Crystal & Space group & System & Theory & Remark & Result \\
\hline
trigonal silicon carbide & P3m1 & H interstitial (H$_{\mathrm{i}}$), at the allowed chemical potentials that minimize its formation energy & ML-r²SCAN with HSE06 band edges & further charges may be stable & formation energy (E$_F$ = E$_g$/2) 2.79 eV \\
barium tetragermanate-type BaSi$_4$O$_9$ & P321 & substitutional La on the Ba site (La$_{\mathrm{Ba}}$) & an ML model of the study of a defect (r²SCAN, against HSE06's band edges, with one trapped carrier's self-interaction removed) & further charges may be stable & E$_f$(defect) at E$_F$ = (E$_V$ + E$_C$)/2 for the most favorable chemical potentials 0.16 eV \\
C13H10Br2N2O & C2/c & interstitial H, in the growth that favours it most & ML-r²SCAN with HSE06 band edges & further charges may be stable & formation energy (E$_F$ = E$_g$/2) 1.52 eV \\
monoclinic RhSbAs & P2$_1$/c & substitutional Ge on the As site (Ge$_{\mathrm{As}}$), at the allowed chemical potentials that minimize its formation energy & ML-r²SCAN with HSE06 band edges & further charges may be stable & formation energy (E$_F$ = E$_g$/2) 0.34 eV \\